CoInGeAs (P4/mmm)
functional: ML-r2SCAN
speed of longitudinal sound waves: 4.35 km s⁻¹

CAuGe (P-62m)
functional: ML-r2SCAN
speed of longitudinal sound waves: 3.95 km s⁻¹

Cr₂Nb (Pnma)
functional: ML-r2SCAN
speed of longitudinal sound waves: 5.88 km s⁻¹

In₂Cr₃Mn₃N₈ (I4̄2m)
functional: ML-r2SCAN
speed of longitudinal sound waves: 6.34 km s⁻¹

MoNdRa₂O₆ (C2/m)
functional: ML-r²SCAN+U
speed of longitudinal sound waves: 4.99 km s⁻¹

Ce4N2Te (Cmcm)
functional: ML-r2SCAN
speed of longitudinal sound waves: 4.16 km s⁻¹

InPtTe (P2₁3)
functional: ML-r2SCAN
speed of longitudinal sound waves: 3.69 km s⁻¹

Ga₃Cu₂Ca₄ (C2/m)
functional: ML-r2SCAN
speed of longitudinal sound waves: 4.28 km s⁻¹

Ni₂Fe₃Mn₆CaN₁₂ (P4̄2m)
functional: ML-r2SCAN
speed of longitudinal sound waves: 6.39 km s⁻¹

ZnCa₂P₂ (C2/m)
functional: ML-r2SCAN
speed of longitudinal sound waves: 5.74 km s⁻¹

MoZn₂Ge₃ (P6/mmm)
functional: ML-r2SCAN
speed of longitudinal sound waves: 5.18 km s⁻¹

Sc₄YN (P4/mmm)
functional: ML-r2SCAN
speed of longitudinal sound waves: 5.87 km s⁻¹

AlAu₄Cu₂ (I4/mmm)
functional: ML-r2SCAN
speed of longitudinal sound waves: 3.64 km s⁻¹

Ir₂Ni₇Cu₃O₁₇ (P6₃/mmc)
functional: ML-r²SCAN+U
speed of longitudinal sound waves: 6.18 km s⁻¹

La₂SiO₄CN₂ (P1̄)
functional: ML-r2SCAN
speed of longitudinal sound waves: 5.61 km s⁻¹

Sc5Bi3Te (P63/mcm)
functional: ML-r2SCAN
speed of longitudinal sound waves: 4.10 km s⁻¹